Calculated results with some random noise added

approximate HSE06 predicts that B on N's site next to Si on B's site in bulk hexagonal BN has a 0/-1 ionization level above the VBM of 2.58 eV.

approximate HSE06 gives a complex of F replacing an O atom and a W atom occupying a Hf site in HfZrO4 (space group Pc) (an ordered alloy) a transition level for +1/0 relative to the VBM of 4.03 eV.

approximate HSE06 gives C in place of one N atom in wurtzite GaN a thermodynamic +1/0 level above the valence band of 0.33 eV.

approximate HSE06 predicts that Cl on O's site next to Sr on Zr's site in baddeleyite (ZrO2) (remark: Cl_O–Sr_Zr(+1) has rearranged away from the named sites; the host may rearrange around Cl_O–Sr_Zr(+1)) has a +3/+1 thermodynamic level (from VBM) of 0.44 eV.